Estimated by a model fitted to DFT

formula  functional  remark  ideal work of separation [J/m^2]
I41md TaAs(103) on Fm-3m Al(100)  ML-predicted r²SCAN+rVV10  -  1.7
P-62m CaAgP(10-10) on F-43m InP(111)B  ML-predicted r²SCAN+rVV10  -  1.7
P-62m Pd2Si(11-21) on C2/c SrGa4O7(100)  ML-predicted r²SCAN+rVV10  this method failed a lab check: work of separation  1.9
Pnma Ni2Si(100) on P4/n SrBr2(100)  ML-predicted r²SCAN+rVV10  this method failed a lab check: work of separation  0.9
I4/mmm MoSi2(110) on P6/mmm FeSn(0001)  ML-predicted r²SCAN+rVV10  -  3.9
Pnma BaCu2Se2(101) on P63/mmc CaIn2P2(0001)  ML-predicted r²SCAN+rVV10  -  1.5
I4/mmm Ba2HfS4(001) on P-4m2 Ga2AsP(001) [zincblende (100)]  ML-predicted r²SCAN+rVV10  -  0.6
Ibam SiS2(010) on I4/mmm Sr2TiO4(001)  ML-predicted r²SCAN+rVV10  -  0.3
Immm V3B4(001) on P6/mmm YB2(11-20)  ML-predicted r²SCAN+rVV10  -  3.8
P6/mmm LaCu2(0001) on Fm-3m CoSi2(111)  ML-predicted r²SCAN+rVV10  -  3
La(111)/CoSi2(110) (fluorite structure)  ML-predicted r²SCAN+rVV10  this method has passed no lab check, and failed one on pairs that react  3.1
R-3m NaScO2(0001) on Cmc21 Mg2PN3(100)  ML-predicted r²SCAN+rVV10  -  1.2
Pm-3m Ni3Si(100) on Cmcm HfGe2(010)  ML-predicted r²SCAN+rVV10  -  4.3
F-43m NiMnSb(110) on Pnma Li3PO4(101)  ML-predicted r²SCAN+rVV10  this method failed a lab check: work of separation  0.8
I4/mcm Mo5Ge3(101) on R-3c Zr3O(0001)  ML-predicted r²SCAN+rVV10  -  4.2
Pm-3m TbZn(110) on I41md NbAs(103)  ML-predicted r²SCAN+rVV10  -  2.5